Rough figures, taken from calculations and perturbed at random

At the approximate HSE06 level, a missing zinc atom paired with a hydrogen interstitial in zinc-blende ZnS shows a binding energy of the neutral pair of 3.57 eV. According to approximate HSE06, S occupying one N site as a nearest neighbour of one Ca atom in place of a host Al atom in wurtzite AlN (remark: at or just beyond a band edge in HSE06) has a 0/-1 ionization level above the VBM of 5.41 eV. According to approximate HSE06, Ge on La's site next to interstitial O in hexagonal La2O3 has an energy of the +3/+2 transition above the valence band top of 0.41 eV. According to approximate HSE06, Ti on the Zr site beside substitutional Ge on the Zr sublattice in monoclinic ZrO2 has a stabilization energy of the pair in Ge_Zr(0) + Ti_Zr(0) → Ge_Zr–Ti_Zr(0) of 0.44 eV. According to approximate HSE06, In replacing a Ga atom paired with a H_i interstitial in zinc-blende GaAs has a binding energy (positive if they attract) (between neutral defects) of 0.52 eV. According to approximate HSE06, the Ca-on-Ga substitution immediately neighbouring the In_Ga substitutional defect in wurtzite GaN has a binding energy, neutral complex from neutral partners of 0.22 eV. According to approximate HSE06, an Al_Hf substitution next to a Mg atom occupying a Hf site in monoclinic HfO2 (remark: the host may rearrange around Al_Hf–Mg_Hf(-1)) has a CBM-referenced depth of ε(-1/-3) of 3.9 eV. According to approximate HSE06, Ti replacing a Hf atom beside P in place of one Si atom in HfSiO4 (I41/amd) has a binding energy (attraction positive) for P_Si(-1) + Ti_Hf(-2) → P_Si–Ti_Hf(-3) of -0.09 eV. At the approximate HSE06 level, Sn on Si's site next to interstitial F in α-quartz SiO2 (P3221) (remark: Sn_Si–F_i can rearrange into a lower defect) shows a transition level for 0/-1 relative to the VBM of 2.11 eV. At the approximate HSE06 level, a complex of Al replacing a Si atom and an Al_Si substitution in orthorhombic Si2N2O shows a 0/-1 level relative to the VBM of 0.74 eV. At the approximate HSE06 level, a nearest-neighbor pair of the gallium vacancy and zinc in place of one gallium atom in zinc-blende GaSb shows a fixed-charge binding energy (q = -3) of -0.13 eV. According to approximate HSE06, a nearest-neighbor pair of an extra, interstitial Cu atom and Sn substituting for Si in diamond cubic Si (Fd-3m) has a binding energy for Sn_Si(0) + Cu_i(+1) → Sn_Si–Cu_i(+1) of -0.19 eV.